Surrogate-model predictions for possibly hypothetical materials (not simulated directly).

crystal & theory & remark & estimated E_g (Tauc) [eV] \\
\hline
amorphous La0.6Al0.28Sr0.12O0.418N0.682 & ML-r2SCAN with HSE06's shift & a learned potential made the glass; this method failed a lab check & 2.76 \\
amorphous 41.3Al2O3-17.5La2O3-31.7HfO2-9.5SiO2 (mol%) & ML-r2SCAN with HSE06's shift & a learned potential made the glass; this method failed a lab check & 6.00 \\
amorphous Ga16Se46Te38 & ML-r2SCAN with HSE06's shift & a learned potential made the glass; this method failed a lab check & 0.78 \\
amorphous 50Nb2O5-26In2O3-24Y2O3 (mol%) & ML-r2SCAN with HSE06's shift & a learned potential made the glass; this method failed a lab check & 4.28 \\
amorphous 80SiO2-20BaO (mol%) & ML-r2SCAN with HSE06's shift & a learned potential made the glass; this method failed a lab check & 6.42 \\
amorphous Si0.97Y0.03O0.756N0.819 & ML-r2SCAN with HSE06's shift & a learned potential made the glass; this method failed a lab check & 4.92 \\
amorphous Ge44Se44Te12 & ML-r2SCAN with HSE06's shift & a learned potential made the glass; this method failed a lab check & 0.87 \\
amorphous Al0.82Zr0.18O1.257N0.222 & ML-r2SCAN with HSE06's shift & a learned potential made the glass; this method failed a lab check & 4.57 \\
amorphous 49.5B2O3-41La2O3-9.5TiO2 (mol%) & ML-r2SCAN with HSE06's shift & a learned potential made the glass; this method failed a lab check & 4.91 \\
amorphous Sb39Te35As26 & ML-r2SCAN with HSE06's shift & a learned potential made the glass; this method failed a lab check & 0.50 \\
amorphous Te56Pb16Si14La14 oxide & ML-r2SCAN with HSE06's shift & a learned potential made the glass; this method failed a lab check & 3.73 \\
amorphous Si70Al30 oxynitride with 38% N & ML-r2SCAN with HSE06's shift & a learned potential made the glass; this method failed a lab check & 5.40 \\
amorphous Ca33S41Te18Se8 & ML-r2SCAN with HSE06's shift & a learned potential made the glass; this method failed a lab check & 1.79 \\
amorphous As9Te55Se36 & ML-r2SCAN with HSE06's shift & a learned potential made the glass; this method failed a lab check & 0.69 \\
amorphous Ge47Al29Te24 & ML-r2SCAN with HSE06's shift & a learned potential made the glass; this method failed a lab check & 0.93 \\
amorphous Al39Y33Sn28 oxynitride with 36% N & ML-r2SCAN with HSE06's shift & a learned potential made the glass; this method failed a lab check & 3.18 \\